Machine-learning estimates, not calculations

estimated r²SCAN+rVV10 gives tetragonal InGaP2(001) [zincblende (100)] on a cubic iridium triphosphide (100) substrate an ideal work of separation (W_sep) of 1.5 J m-2.